Values estimated by a neural network for materials that may not exist (not simulated directly)

* NbLaO₅ (P1): ML-r2SCAN and r2SCAN+rVV10 static k value 17